## arsenic-tellurium-selenium-sulfur glass (26 at.% As, 16 at.% Te, 46 at.% Se and 12 at.% S)
ML-r2SCAN+rVV10 results
remark: a learned potential made the glass
mass density (ρ): 4.43 g/cc

## amorphous Ag51Mo32Sr17 oxide
ML-r2SCAN+rVV10 results
remark: a learned potential made the glass
mass density (ρ): 6.37 g/cc

## amorphous In48Ba35Zn17 oxide
ML-r2SCAN+rVV10 results
remark: a learned potential made the glass
mass density (ρ): 6.07 g/cc

## amorphous Fe78B12Nb5Co5
ML-r²SCAN results
remark: a learned potential made the glass
mass density (ρ): 7.63 g/cc

## amorphous Si83Ti17 oxynitride with 50% N
ML-r2SCAN+rVV10 results
remark: a learned potential made the glass
mass density (ρ): 2.92 g/cc

## germanium-antimony-tellurium glass (17 at.% Ge, 5 at.% Sb and 78 at.% Te)
ML-r2SCAN+rVV10 results
remark: a learned potential made the glass
mass density (ρ): 5.54 g/cc

## Al28.5Sr6.5Zr2.9La2.9O59.3 glass
ML-r2SCAN+rVV10 results
remark: a learned potential made the glass
mass density (ρ): 3.78 g/cc

## tungsten-germanium-phosphorus glass (36 at.% W, 39 at.% Ge and 25 at.% P)
ML-r2SCAN+rVV10 results
remark: a learned potential made the glass
mass density (ρ): 9.87 g/cc

## amorphous Sb2Te98
ML-r2SCAN+rVV10 results
remark: a learned potential made the glass
mass density (ρ): 5.79 g/cc

## Si40.8Ca1.7O5.7N51.7 glass
ML-r2SCAN+rVV10 results
remark: a learned potential made the glass
mass density (ρ): 2.99 g/cc

## Si28.2La8.5Al3.6O29.8N29.8 glass
ML-r2SCAN+rVV10 results
remark: a learned potential made the glass
mass density (ρ): 3.81 g/cc

## La22.1Zr17.4Sr3O31.1N26.5 glass
ML-r2SCAN+rVV10 results
remark: a learned potential made the glass
mass density (ρ): 5.74 g/cc